# Values estimated by a neural network for possibly hypothetical materials (not simulated directly)

Compound & Symmetry & Case & Method & Remark & Result \\
\hline
Rb₄Li₂YSbCl₁₂ & R3m, No. 160 & - & ML-r²SCAN+rVV10 & - & m*_DOS (electrons) 3.7 m_0 \\
strontium beryllium nitride (SrBe₂N₂) & I4/mcm, No. 140 & substitutional Al on the Be site (AlBe) & ML-hybrid DFT (HSE06) & further charges may be stable & charge-state transition level (+/0) under the CBM 0.33 eV \\
strontium aluminum silicide (SrAl₂Si₂) & Pnma, No. 62 & - & ML-DFT (r2SCAN) & - & imaginary dielectric function ε2 (interband only) at 0.5 eV 1.55 \\
potassium indium fluoride (KInF₃) & I4/mmm, No. 139 & - & ML-r²SCAN shifted to the HSE06 gap & - & Abbe number (νd) 27.1 \\